Estimates, from a fitted model

# ML-estimated static relative permittivity; ML-estimated band gap [eV]
CoSbO4 is 12.6 1.94
Cr2S0.09O2.91 is 12.8 2.95
CaBi2Na4O6 is 13.8 3.18
ErO6PdTa is 18.1 1.97
FeGaLi2O4 is 11.1 2.70
Fe0.7905Ni0.1395O is 18.3 1.75
Ca2O8Si2Ti is 20.0 4.64
cubic Pb0.7Sn0.3Te (Fm-3m) is 444 0.12
AsO3Rb is 6.6 4.91
Mn2Na2NiS6 is 12.4 0.93
O4Te4TiTm4 is 26.1 0.17
H2In2O11SeZr2 is 14.7 4.20
Zn2FeF7 is 7.9 4.29
As2BaGa2O7 is 8.3 4.25
B4BaBi4O19Ti3 is 60 3.01
O12ScSr3Ta3 is 31.1 4.38
GeN2O2Pr2 is 16.4 2.98
Nd0.75La0.25RhO3 is 16.2 1.44
AlCoSe2 is 12.5 1.07
Cd2Cl9Cs2Ir is 6.0 2.91
Ca2GdNbO6 is 29.1 4.06
CsPrSe2O8 is 10.1 4.71
K2S0.96Se0.04 is 5.8 2.07
Cs2CoO2 is 9.3 2.39